formula, symmetry, case, theory, surface energy σ [J/m²]
monoclinic As3 P1 Sn2 Zn2, "C2, No. 5", (100) surface plane, ML-DFT-r2SCAN, 0.7